# Learned estimates of DFT results (not simulated directly)

We ran ML-r²SCAN on amorphous (Ga$_{0.75}$Y$_{0.25}$)$_{2}$O$_{3}$ (remark: a learned potential made the glass) and found that its predicted electronic gap counting tail states is 3.46 eV.

We ran ML-HSE on amorphous Si-Sc-O (cation ratio Si:Sc = 55:45) (remark: a learned potential made the glass) and found that its predicted electronic gap counting tail states is 5.58 eV.

When amorphous Ga57Al29Ta14 oxynitride with 21% N is calculated with ML-r²SCAN (remark: a learned potential made the glass), the predicted electronic gap counting tail states is 2.92 eV.

When amorphous silicon-arsenic-tellurium-selenium (15 at.% Si, 22 at.% As, 56 at.% Te and 7 at.% Se) is calculated with ML-HSE (remark: a learned potential made the glass), the predicted band gap (tail states excluded) is 1.59 eV.

When amorphous arsenic-selenium-sulfur (51 at.% As, 14 at.% Se and 35 at.% S) is calculated with ML-HSE (remark: a learned potential made the glass), the predicted band gap (tail states excluded) is 2.32 eV.

We ran ML-r²SCAN+D3 on amorphous germanium-selenium (26 at.% Ge and 74 at.% Se) (remark: a learned potential made the glass) and found that its predicted band gap (tail states excluded) is 1.78 eV.

We ran ML-r²SCAN+D3 on amorphous gallium-germanium-selenium-sulfur (10 at.% Ga, 17 at.% Ge, 47 at.% Se and 26 at.% S) (remark: a learned potential made the glass) and found that its predicted band gap (tail states excluded) is 1.76 eV.

We ran ML-r²SCAN on amorphous Si$_{26.5}$Mg$_{13}$O$_{49.6}$N$_{10.9}$ (remark: a learned potential made the glass) and found that its predicted electronic gap counting tail states is 3.60 eV.

When amorphous Si9Sb11Se80 is calculated with ML-r²SCAN+D3 (remark: a learned potential made the glass), the predicted band gap (tail states excluded) is 1.45 eV.

When amorphous germanium-silicon-selenium (10 at.% Ge, 6 at.% Si and 84 at.% Se) is calculated with ML-HSE (remark: a learned potential made the glass), the predicted band gap (tail states excluded) is 2.38 eV.

We ran ML-r²SCAN+D3 on amorphous silicon-arsenic-tellurium-selenium (11 at.% Si, 31 at.% As, 18 at.% Te and 40 at.% Se) (remark: a learned potential made the glass) and found that its predicted band gap (tail states excluded) is 1.55 eV.

When amorphous As84Mg10Ti6 oxide is calculated with ML-HSE (remark: a learned potential made the glass), the predicted electronic gap counting tail states is 4.33 eV.

When amorphous Al$_{23.8}$Ta$_{12.8}$O$_{54.5}$N$_{8.9}$ is calculated with ML-HSE (remark: a learned potential made the glass), the predicted electronic gap counting tail states is 4.09 eV.

We ran ML-r²SCAN on amorphous Ge$_{34.5}$Mg$_{3.8}$O$_{39.5}$N$_{22.2}$ (remark: a learned potential made the glass) and found that its predicted electronic gap counting tail states is 2.57 eV.

When amorphous Si-Ta-O (cation ratio Si:Ta = 52:48) is calculated with ML-HSE (remark: a learned potential made the glass), the predicted electronic gap counting tail states is 5.10 eV.

When amorphous Si$_{22.6}$Ti$_{12.7}$O$_{52.3}$N$_{12.3}$ is calculated with ML-r²SCAN (remark: a learned potential made the glass), the predicted electronic gap counting tail states is 2.19 eV.

We ran ML-r²SCAN on amorphous Mg57Si23Ta15La5 oxide (remark: a learned potential made the glass) and found that its predicted electronic gap counting tail states is 4.11 eV.

We ran ML-HSE on amorphous germanium-arsenic-antimony-tellurium (25 at.% Ge, 34 at.% As, 16 at.% Sb and 25 at.% Te) (remark: a learned potential made the glass) and found that its predicted band gap (tail states excluded) is 1.32 eV.

When amorphous germanium-arsenic-selenium-sulfur (7 at.% Ge, 14 at.% As, 48 at.% Se and 31 at.% S) is calculated with ML-r²SCAN+D3 (remark: a learned potential made the glass), the predicted band gap (tail states excluded) is 1.88 eV.

When amorphous silicon-antimony-sulfur (37 at.% Si, 10 at.% Sb and 53 at.% S) is calculated with ML-r²SCAN+D3 (remark: a learned potential made the glass), the predicted band gap (tail states excluded) is 2.17 eV.

When amorphous Si42La32Mg26 oxynitride with 19% N is calculated with ML-HSE (remark: a learned potential made the glass), the predicted electronic gap counting tail states is 4.32 eV.

When amorphous Si76La18Ti6 oxynitride with 9% N is calculated with ML-r²SCAN (remark: a learned potential made the glass), the predicted electronic gap counting tail states is 3.00 eV.

When amorphous As12Ga5S66Se17 is calculated with ML-HSE (remark: a learned potential made the glass), the predicted band gap (tail states excluded) is 2.47 eV.

When amorphous germanium-arsenic-selenium (21 at.% Ge, 16 at.% As and 63 at.% Se) is calculated with ML-HSE (remark: a learned potential made the glass), the predicted band gap (tail states excluded) is 2.30 eV.

When amorphous Mg70Sc19Y11 oxide is calculated with ML-r²SCAN (remark: a learned potential made the glass), the predicted electronic gap counting tail states is 3.64 eV.

When amorphous silicon-antimony-tellurium (20 at.% Si, 24 at.% Sb and 56 at.% Te) is calculated with ML-HSE (remark: a learned potential made the glass), the predicted band gap (tail states excluded) is 1.52 eV.

We ran ML-HSE on amorphous silicon-tellurium-selenium (32 at.% Si, 11 at.% Te and 57 at.% Se) (remark: a learned potential made the glass) and found that its predicted band gap (tail states excluded) is 2.68 eV.

We ran ML-r²SCAN on amorphous Si48Y42Sr10 oxynitride with 27% N (remark: a learned potential made the glass) and found that its predicted electronic gap counting tail states is 3.48 eV.

We ran ML-r²SCAN on amorphous Ga$_{31.5}$Mg$_{15.5}$O$_{33.4}$N$_{19.6}$ (remark: a learned potential made the glass) and found that its predicted electronic gap counting tail states is 2.34 eV.

We ran ML-HSE on amorphous silicon-tellurium-selenium (19 at.% Si, 42 at.% Te and 39 at.% Se) (remark: a learned potential made the glass) and found that its predicted band gap (tail states excluded) is 1.82 eV.

When amorphous Si59Ti22Y19 oxide is calculated with ML-r²SCAN (remark: a learned potential made the glass), the predicted electronic gap counting tail states is 3.36 eV.

When amorphous silicon-selenium-sulfur (11 at.% Si, 38 at.% Se and 51 at.% S) is calculated with ML-r²SCAN+D3 (remark: a learned potential made the glass), the predicted band gap (tail states excluded) is 2.10 eV.